Estimates from a network trained on simulations for possibly hypothetical materials (not calculations).

When CsMo14Bi4 [P4/mmm] is calculated with ML-r²SCAN, the ħω_p is 3.34 eV.

When Co2PdSb2Ta [P-31m] is calculated with ML-r²SCAN, the ħω_p is 2.51 eV.

We ran ML-r²SCAN on Zr2Ga3Ge3Ir4 [P63/mcm] and found that its ħω_p is 3.40 eV.

We ran ML-r2SCAN+rVV10 on Au2Sr6Zn [Fmmm] and found that its ħω_p is 3.50 eV.

When Cu3Ga3Zn [R3m] is calculated with ML-r2SCAN, from the Fermi surface, the mean intraband plasma frequency is 7.70 eV.

When Mn6Mo2Rh25Y5 [P4/mmm] is calculated with ML-r²SCAN, the ħω_p is 3.19 eV.

We ran ML-r2SCAN+rVV10, from the Fermi surface on InRhSb2 [P2_1/c] and found that its mean intraband plasma frequency is 2.70 eV.

We ran ML-r²SCAN on Co3CuF4Sr2 [P-4m2] and found that its ħω_p is 2.06 eV.

When La5Sb6Y5 [P6_3/mcm] is calculated with ML-r²SCAN, the ħω_p is 2.31 eV.

We ran ML-r²SCAN on Ga2Rh3Sn [P4/mmm] and found that its ħω_p is 5.01 eV.

When As4FeIr [P2/m] is calculated with ML-r²SCAN, the ħω_p is 2.30 eV.

When BiNi6Pt3Sn3 [P6_3mc] is calculated with ML-r²SCAN, the ħω_p is 3.40 eV.

When MgAl3Fe3Ni24B [I4/mmm] is calculated with ML-r²SCAN, the ħω_p is 3.35 eV.

We ran ML-r²SCAN on B13BeC2LiMgTi7 [Pmma] and found that its ħω_p is 3.01 eV.

We ran ML-r²SCAN on CuDyGaSi2 [P-1] and found that its Drude plasma frequency calculated with r2SCAN is 3.96 eV.

When Sm2Rh3Ge [P-4] is calculated with ML-r²SCAN, the ħω_p is 2.63 eV.

We ran ML-r²SCAN on Rh3CoAsSn3 [Pm] and found that its ħω_p is 3.03 eV.

When Au18Cu3In5WZn [C2] is calculated with ML-r²SCAN, the ħω_p is 4.25 eV.

When GaIn2Sb3Zr12 [R3m] is calculated with ML-r²SCAN, the ħω_p is 2.13 eV.

When CaSb2Sn2 [R-3m] is calculated with ML-r2SCAN+rVV10, the ħω_p is 1.14 eV.

We ran ML-r²SCAN on Ge3Nb12Ta [Pmmm] and found that its ħω_p is 2.72 eV.

We ran ML-r²SCAN on CuRh5 [P-3m1] and found that its ħω_p is 6.69 eV.

We ran ML-r²SCAN on Al2Au14CrGa5 [Immm] and found that its ħω_p is 4.80 eV.

When FeGeS2 [Pbcm] is calculated with ML-r2SCAN+rVV10, the ħω_p is 1.23 eV.